Estimated by a model fitted to DFT

With ML-predicted r2SCAN+rVV10, we obtain for cubic PdCu3(110) grown on rhombohedral GeSb2Te4(0001) (remark: this method failed a lab check: work of separation) an interfacial work of separation of 1.6 J/m².
With ML-predicted r2SCAN+rVV10, we obtain for tetragonal TiAl3(001) grown on tetragonal SnF4(001) (remark: this method failed a lab check: work of separation) an interfacial work of separation of 2.1 J/m².
Calculations on Pm-3m SrMg(111) on F-43m AlAs(110) with ML-predicted r2SCAN+rVV10 (remark: this method failed a lab check: work of separation) yield an interfacial work of separation of 1.3 J/m².
Calculations on cubic Fe(110) grown on cubic BeSe(100) with ML-predicted r2SCAN+rVV10 (remark: this method failed a lab check: work of separation) yield an interfacial work of separation of 1.5 J/m².
Calculations on Fm-3m Pd(111) on P21 HfZrO4(001) [ferroelectric hafnia (100)] with ML-predicted r2SCAN+rVV10 (remark: this method failed a lab check: work of separation) yield an interfacial work of separation of 1.4 J/m².
With ML-predicted r2SCAN+rVV10, we obtain for tetragonal BaNb7O9(001) grown on cubic BaMoO3(100) an interfacial work of separation of 2.9 J/m².
Calculations on monoclinic Pt6Si5(001) grown on orthorhombic FeAl3Si2(001) with ML-predicted r2SCAN+rVV10 yield an interfacial work of separation of 3.5 J/m².
Calculations on orthorhombic CuTe(001) grown on orthorhombic Rb2P3(111) with ML-predicted r2SCAN+rVV10 (remark: this method failed a lab check: work of separation) yield an interfacial work of separation of 0.5 J/m².
Calculations on orthorhombic PtSi(011) grown on tetragonal TiSb2(101) with ML-predicted r2SCAN+rVV10 yield an interfacial work of separation of 1.7 J/m².
With ML-predicted r2SCAN+rVV10, we obtain for rhombohedral RbErO2(10-14) grown on rhombohedral RbSmS2(10-14) an interfacial work of separation of 0.6 J/m².
With ML-predicted r2SCAN+rVV10, we obtain for bcc Na(110) grown on rhombohedral Pt3Te4(0001) an interfacial work of separation of 1 J/m².
With ML-predicted r2SCAN+rVV10, we obtain for P63/mmc Ti3AlC2(0001) on Pa-3 PdSb2(111) an interfacial work of separation of 3.3 J/m².
With ML-predicted r2SCAN+rVV10, we obtain for cubic LiBr(100) grown on fluorite-type HgF2(110) an interfacial work of separation of 1 J/m².
With ML-predicted r2SCAN+rVV10, we obtain for monoclinic NbSb2(10-1) grown on hexagonal WN(10-10) an interfacial work of separation of 0.6 J/m².
Calculations on hexagonal LaZn5(0001) grown on tetragonal MgF2(101) with ML-predicted r2SCAN+rVV10 (remark: this method failed a lab check: work of separation) yield an interfacial work of separation of 0.8 J/m².
Calculations on cubic BaF2(111) grown on trigonal MgI2(0001) with ML-predicted r2SCAN+rVV10 yield an interfacial work of separation of 0.2 J/m².
With ML-predicted r2SCAN+rVV10, we obtain for delafossite PtCoO2(0001) grown on rhombohedral SrCN2(01-12) (remark: this method failed a lab check: work of separation) an interfacial work of separation of 1.9 J/m².
Calculations on orthorhombic Ir2Si(100) grown on tetragonal TiAl3(001) with ML-predicted r2SCAN+rVV10 yield an interfacial work of separation of 5.5 J/m².
Calculations on R-3m NaInSe2(01-12) on Pnnm FeAs2(010) with ML-predicted r2SCAN+rVV10 yield an interfacial work of separation of 0.6 J/m².
Calculations on bcc Cs(110) grown on orthorhombic AgCuS(100) with ML-predicted r2SCAN+rVV10 (remark: this method failed a lab check: work of separation) yield an interfacial work of separation of 1.2 J/m².
With ML-predicted r2SCAN+rVV10, we obtain for hexagonal VB2(10-11) grown on anti-ThCr2Si2-type Gd2BiO2(001) an interfacial work of separation of 2.7 J/m².
Calculations on tetragonal BaCu2O2(100) grown on trigonal GeO2(10-10) with ML-predicted r2SCAN+rVV10 yield an interfacial work of separation of 1.6 J/m².
With ML-predicted r2SCAN+rVV10, we obtain for trigonal Ti2O(01-11) grown on hexagonal MoSe2(0001) (remark: this method failed a lab check: work of separation) an interfacial work of separation of 1.2 J/m².
With ML-predicted r2SCAN+rVV10, we obtain for I4/mmm TaNi2(001) on P4/mbm Mo3B2(100) an interfacial work of separation of 5.4 J/m².
Calculations on fcc Ac(111) grown on bcc Ta(100) with ML-predicted r2SCAN+rVV10 yield an interfacial work of separation of 2.5 J/m².
With ML-predicted r2SCAN+rVV10, we obtain for P6/mmm YB2(11-20) on P4/mmm Ba2Nb5O9(001) an interfacial work of separation of 1.8 J/m².
With ML-predicted r2SCAN+rVV10, we obtain for R-3m Y2C(0001) on P-3m1 ZrS2(0001) (remark: this method failed a lab check: work of separation) an interfacial work of separation of 3.1 J/m².
Calculations on hexagonal NbSi2(10-10) grown on C15 YRh2(110) with ML-predicted r2SCAN+rVV10 yield an interfacial work of separation of 4.5 J/m².
With ML-predicted r2SCAN+rVV10, we obtain for tetragonal CuMnAs(100) grown on hexagonal ZnS(10-10) [4H polytype] (remark: this method failed a lab check: work of separation) an interfacial work of separation of 1.2 J/m².
Calculations on tetragonal TiSb2(110) grown on tetragonal Ba4As2O(101) with ML-predicted r2SCAN+rVV10 (remark: this method failed a lab check: work of separation) yield an interfacial work of separation of 1 J/m².
Calculations on orthorhombic Sr2Si(001) grown on tetragonal PtS(112) with ML-predicted r2SCAN+rVV10 yield an interfacial work of separation of 2.3 J/m².
Calculations on cubic Sr3SnO(100) grown on orthorhombic MgSiN2(010) with ML-predicted r2SCAN+rVV10 (remark: this method failed a lab check: work of separation) yield an interfacial work of separation of 1.9 J/m².